## Co2IrSb6 [I4/mmm, no. 139]
ML-r²SCAN results
interband ε_2 at 0.75 eV: 18.8